Estimates, from a fitted model

For each compound: ML-estimated electron work function [eV]; ML-estimated Debye temperature θ_D [K]; ML-estimated enthalpy of formation [eV/atom]; ML-estimated volume per atom [Å³ per atom]; ML-estimated bulk modulus [GPa]
ISeTb is 4.7 158 -1.92 34.4 24.0
Mn0.75Zr0.25 is 3.9 376 -0.20 14.71 123
CLiO is 4.7 492 -1.34 10.17 40.3
La0.48Sr0.52B6 is 2.6 848 -0.46 10.07 170
Rb2Cu3S4 is 3.8 223 -0.68 22.1 35.5
As3CrHo2 is 3.9 283 -1.12 20.5 89
SnH5CI2.6Br0.4N2 is 4.9 146 -0.31 20.5 10.0
WS0.92O0.08Br4 is 5.3 117 -0.60 30.1 11.8
La0.4Ho0.6B6.09 is 3.2 722 -0.49 9.82 178
AgGeS4Y is 5.3 259 -1.10 22.1 49.6
MnSn5Te7 is 4.7 178 -0.32 30.6 37.9
CH6NTiCl3 is 5.0 253 -0.76 13.52 11.9
Al2Ni is 4.6 491 -0.47 14.57 122
La0.6Sr0.4MnO3 is 4.7 483 -2.81 11.67 150
GeBi0.89Sb1.11Te4 is 5.0 167 -0.20 30.7 35.4
Sm0.91Sr0.09Mn6 is 3.5 340 -0.07 15.48 83
Co4Gd2MgSi4 is 4.1 397 -0.65 15.49 118
Ta2AsS10 is 5.4 190 -0.57 24.4 15.1
In2Ni6Se6 is 4.6 235 -0.41 18.14 67
S2SbTeTl is 5.0 153 -0.29 27.9 25.0
Sn3Y4 is 3.6 261 -0.83 28.0 63
CrS0.93P0.07 is 4.8 366 -0.82 15.26 85
SnS0.2Se1.8 is 5.3 186 -0.44 25.5 33.7
Ge2Mn is 4.5 390 -0.07 15.04 93